Surrogate-model predictions for materials that may not exist.

monolayer SnSe on Td-WTe2 by ML-r2SCAN+rVV10 with HSE06 band edges (remark: this method failed a lab check) → n-SBH 1.3 eV
Td-WTe2/1L phosphorene by ML-r2SCAN+rVV10 with HSE06 band edges (remark: this method failed a lab check) → n-SBH 0.9 eV
VN(100)/1L HfSe2 by ML-r2SCAN+rVV10 with HSE06 band edges (remark: this method failed a lab check) → n-SBH 0.2 eV
Cd(0001)/1L GaTe by ML-r2SCAN+rVV10 with HSE06 band edges (remark: this method failed a lab check) → n-SBH 0.4 eV
NiTe2/1L GeS by ML-r2SCAN+rVV10 with HSE06 band edges (remark: this method failed a lab check) → n-SBH 1.4 eV
Ta(100)/1L ZrS2 by ML-r2SCAN+rVV10 with HSE06 band edges (remark: this method failed a lab check) → n-SBH 0.7 eV
monolayer antimonene on Ir(100) by ML-r2SCAN+rVV10 with HSE06 band edges (remark: this method failed a lab check) → n-SBH 1.0 eV
Pt(111)/1L PdS2 by ML-r2SCAN+rVV10 with HSE06 band edges (remark: this method failed a lab check) → n-SBH 0.8 eV
monolayer WSe2 on Re(0001) by ML-r2SCAN+rVV10 with HSE06 band edges (remark: this method failed a lab check) → n-SBH 0.7 eV
Tl(0001)/1L WSSe (Se side down) by ML-r2SCAN+rVV10 with HSE06 band edges (remark: this method failed a lab check) → n-SBH 0.5 eV
W(100)/1L ZrSe3 by ML-r2SCAN+rVV10 with HSE06 band edges (remark: this method failed a lab check) → n-SBH 0.1 eV
ZrSiTe/1L PdS2 by ML-r2SCAN+rVV10 with HSE06 band edges (remark: this method failed a lab check) → n-SBH 0.9 eV
Ta(110)/1L ZrS2 by ML-r2SCAN+rVV10 with HSE06 band edges (remark: this method failed a lab check) → n-SBH 0.7 eV
monolayer PtTe2 on Ru(10-10) by ML-r2SCAN+rVV10 with HSE06 band edges (remark: this method failed a lab check) → n-SBH 1.1 eV
Ag(100)/1L WSSe (S side down) by ML-r2SCAN+rVV10 with HSE06 band edges (remark: this method failed a lab check) → n-SBH 0.4 eV
Cu(111)/1L MoSi2N4 by ML-r2SCAN+rVV10 with HSE06 band edges (remark: this method failed a lab check) → n-SBH 0.6 eV
As(0001)/1L MoS2 by ML-r2SCAN+rVV10 with HSE06 band edges (remark: this method failed a lab check) → n-SBH 0.3 eV
Mg(0001)/1L MoSSe (S side down) by ML-r2SCAN+rVV10 with HSE06 band edges (remark: this method failed a lab check) → n-SBH 0.3 eV
ZrSiSe/1L PbI2 by ML-r2SCAN+rVV10 with HSE06 band edges (remark: this method failed a lab check) → n-SBH 0.7 eV
RuAl(110)/1L MoSSe (S side down) by ML-r2SCAN+rVV10 with HSE06 band edges (remark: this method failed a lab check) → n-SBH 0.7 eV
monolayer WSSe (S side down) on PtTe by ML-r2SCAN+rVV10 with HSE06 band edges (remark: this method failed a lab check) → n-SBH 0.8 eV
VN(100)/1L WS2 by ML-r2SCAN+rVV10 with HSE06 band edges (remark: this method failed a lab check) → n-SBH 0.3 eV
Cu(110)/1L arsenene by ML-r2SCAN+rVV10 with HSE06 band edges (remark: this method failed a lab check) → n-SBH 0.6 eV
MoSi2(110)/1L α-In2Se3 (tetrahedral In down) by ML-r2SCAN+rVV10 with HSE06 band edges (remark: this method failed a lab check) → n-SBH 0.1 eV
monolayer HfS2 on Ag(110) by ML-r2SCAN+rVV10 with HSE06 band edges (remark: this method failed a lab check) → n-SBH 0.2 eV
Cu(111)/1L BiOCl by ML-r2SCAN+rVV10 with HSE06 band edges (remark: this method failed a lab check) → n-SBH -0.2 eV
monolayer ZrNCl on Hf(10-10) by ML-r2SCAN+rVV10 with HSE06 band edges (remark: this method failed a lab check) → n-SBH -0.2 eV
TaS2/1L PtTe2 by ML-r2SCAN+rVV10 with HSE06 band edges (remark: this method failed a lab check) → n-SBH 1.1 eV
Bi(0001)/1L ZrNCl by ML-r2SCAN+rVV10 with HSE06 band edges (remark: this method failed a lab check) → n-SBH 0.2 eV
Pt(110)/1L GaS by ML-r2SCAN+rVV10 with HSE06 band edges (remark: this method failed a lab check) → n-SBH 1.0 eV
monolayer BiOCl on 1T-TaS2 by ML-r2SCAN+rVV10 with HSE06 band edges (remark: this method failed a lab check) → n-SBH 0.6 eV
IrO2(110)/1L Sb2Te3 by ML-r2SCAN+rVV10 with HSE06 band edges (remark: this method failed a lab check) → n-SBH 0.1 eV